amorphous Si77B17Ge6 oxynitride with 65% N
functional: ML-r2SCAN with HSE06's shift
remark: a learned potential made the glass; this method failed a lab check
predicted E_Tauc: 4.53 eV

amorphous FeSiTe (atomic ratio Fe:Si:Te = 71:14:15)
functional: ML-r2SCAN meta-GGA
remark: a learned potential made the glass
energy of formation ΔE_f: 0.04 eV/atom